GaSiCN [R3m, rhombohedral] was studied in ML-HSE06 hybrid DFT, where its estimated band gap equals 3.48 eV.
Within ML-r2SCAN meta-GGA, a (11-22)-oriented surface of Nb4Tc2O17 [P321, trigonal] is found to have a surface energy of 0.48 J/m².
Within ML-r²SCAN+rVV10, glassy SiMgOxNy (Si:Mg = 82:18, O:N = 81:19) (remark: a learned potential made the glass) is found to have a Young's modulus of 101 GPa.
Within an ML model of a dielectric-dependent hybrid with spin–orbit coupling, the KNbO3/Sr0.5Pb0.5HfO3 heterojunction on a (001) GdScO3 substrate (remark: this method failed a lab check) is found to have a hole barrier from the first layer into the second of -0.89 eV.
orthorhombic Cu8SiS6 was studied in ML-r²SCAN+rVV10, where its mean electron mass equals 0.29 electron masses.
Within ML-r2SCAN meta-GGA, Hf3Au [Pm-3n] (remark: without LO-TO splitting) is found to have a top optical phonon of 180 cm⁻¹.
amorphous Al52Ti28Si20 oxide was studied in ML-r²SCAN with HSE06's shift (remark: a learned potential made the glass; this method failed a lab check), where its estimated Tauc gap equals 4.40 eV.
Ca2Be3Ga [Cm, monoclinic] was studied in ML-r2SCAN meta-GGA, where its plasma frequency equals 3.65 eV.